# Learned estimates of DFT results for materials that may not exist

ScMg$_{3}$W$_{6}$Si$_{8}$(100) surface (space group No. 1) / ML-r2SCAN / adsorption energy of OH calculated with the r²SCAN functional: -1.73 eV
La$_{2}$PdAg(010) surface (space group No. 38) / ML-RPBE / ΔE_H (RPBE): -0.51 eV
MgU$_{2}$In$_{2}$Ga$_{2}$Pt$_{2}$(211) surface (space group No. 127) / ML-RPBE / ΔE_O (RPBE): -2.02 eV
Li$_{6}$Tb$_{3}$Sn$_{4}$N$_{13}$(2-10) surface (space group No. 2) / ML-r2SCAN / adsorption energy of OH calculated with the r²SCAN functional: -0.98 eV
OsGe(011) surface (space group No. 62) / an ML model of the study of adsorption in HSE06 (starting from r2SCAN's structures) / ΔE$_{ads}$(CO) at the HSE06 level: -2.15 eV
FeCo$_{2}$(530) surface (space group No. 63) / an ML model of the study of adsorption in HSE06 (starting from r2SCAN's structures) / ΔE$_{ads}$(CO) at the HSE06 level: -1.61 eV
CsAu$_{2}$In$_{5}$(001) surface (space group No. 71) / an ML model of the study of adsorption in HSE06 (starting from r2SCAN's structures) / ΔE$_{ads}$(COOH) at the HSE06 level: -0.58 eV
V$_{3}$Ni$_{12}$Zn(100) surface (space group No. 123) / ML-RPBE / CO adsorption energy (RPBE): -1.70 eV
Hf$_{2}$MnCoGe$_{2}$(210) surface (space group No. 62) / ML-RPBE / CO adsorption energy (RPBE): -1.83 eV
V$_{3}$Cr$_{2}$Ga(110) surface (space group No. 123) / an ML model of the study of adsorption in HSE06+D4 (starting from r2SCAN's structures) / E$_{ads}$ of CO (HSE06+D4): -2.80 eV
ZrTiGe(001) surface (space group No. 129) / ML-RPBE / ΔE_O (RPBE): -1.58 eV
Mg$_{12}$Cu$_{2}$Co$_{7}$(11-24) surface (space group No. 147) / ML-RPBE / ΔE_H (RPBE): -0.45 eV
Ti6Zn3In3Ir4 (space group P3), (0001) surface / ML-BEEF-vdW, on RPBE's structures / BEEF-vdW hydrogen adsorption energy E$_{ads}$: -0.35 eV
Hf$_{3}$W$_{6}$C$_{8}$(11-22) surface (space group No. 162) / an ML model of the study of adsorption in HSE06+D4 (starting from r2SCAN's structures) / adsorption energy of hydrogen from HSE06 with the D4 dispersion correction: -0.63 eV
Dy$_{2}$PtO$_{5}$(010) surface (space group No. 14) / an ML model of the study of adsorption in HSE06+D4 (starting from r2SCAN's structures) / E$_{ads}$ of OH (HSE06+D4): 0.42 eV
Co$_{4}$Cu$_{2}$OsGa$_{5}$(0001) surface (space group No. 156) / ML-r2SCAN / energy of nitrogen adsorption with the regularized-restored SCAN (r²SCAN) functional: 0.08 eV
TbMn$_{6}$In$_{6}$(10-11) surface (space group No. 191) / ML-RPBE / ΔE_O (RPBE): -1.01 eV
FeNb$_{4}$S$_{8}$(0001) surface (space group No. 194) / ML-r2SCAN / adsorption energy of OH calculated with the r²SCAN functional: -0.57 eV
Nb$_{4}$MoN$_{3}$(110) surface (space group No. 107) / ML-r2SCAN / adsorption energy of OH calculated with the r²SCAN functional: -1.97 eV
Be3Al2In4Sn3N12 (space group P21), (001) surface / ML-r2SCAN / energy of carbon adsorption with the regularized-restored SCAN (r²SCAN) functional: 3.05 eV
SrAg$_{4}$Al$_{6}$(11-20) surface (space group No. 187) / ML-RPBE / ΔE_S (RPBE): -1.77 eV
Cr$_{2}$GaC(10-10) surface (space group No. 194) / an ML model of the study of adsorption in HSE06+D4 (starting from r2SCAN's structures) / adsorption energy of fluorine from HSE06 with the D4 dispersion correction: -0.84 eV
Co$_{3}$Al(0001) surface (space group No. 194) / an ML model of the study of adsorption in HSE06+D4 (starting from r2SCAN's structures) / adsorption energy of hydrogen from HSE06 with the D4 dispersion correction: -0.78 eV
VW(11-20) surface (space group No. 160) / ML-r2SCAN / energy of sulfur adsorption with the regularized-restored SCAN (r²SCAN) functional: -3.48 eV
cubic Laves phase GdIr$_{2}$(100) surface / ML-RPBE / ΔE_S (RPBE): -2.75 eV
ZrFeCo$_{4}$(100) surface (space group No. 216) / ML-RPBE / ΔE_N (RPBE): -1.05 eV
GeTi$_{2}$O$_{6}$(110) surface (space group No. 136) / an ML model of the study of adsorption in HSE06+D4 (starting from r2SCAN's structures) / adsorption energy of hydrogen from HSE06 with the D4 dispersion correction: -0.82 eV
La$_{5}$Ag$_{2}$Sn$_{2}$Te$_{7}$(01-14) surface (space group No. 164) / ML-RPBE / ΔE_C (RPBE): 3.63 eV
Bi$_{4}$Se$_{3}$(0001) surface (space group No. 166) / an ML model of the study of adsorption in HSE06 (starting from r2SCAN's structures) / HSE06 ΔE$_{ads}$(H): 0.92 eV
P(101) surface (space group No. 58) / an ML model of the study of adsorption in HSE06+D4 (starting from r2SCAN's structures) / E$_{ads}$ of OH (HSE06+D4): 0.53 eV
CuMg$_{2}$O$_{3}$(010) surface (space group No. 44) / ML-r2SCAN / adsorption energy of CH$_{3}$ calculated with the r²SCAN functional: 0.57 eV
Si3Te (space group I-4), (110) surface / ML-r2SCAN / energy of hydrogen adsorption with the regularized-restored SCAN (r²SCAN) functional: -0.50 eV